# Surrogate-model predictions for real and hypothetical materials

NaErS₂ (10-14) (R-3m) covered by MnPt (001) (P4/mmm) by ML-r2SCAN+rVV10 (remark: this method failed a lab check) -> W_sep 1.30 J m⁻²
C (110) (Fd-3m) covered by Sm₂O₂S (0001) (P-3m1) by ML-r2SCAN+rVV10 (remark: this method failed a lab check) -> W_sep 1.44 J m⁻²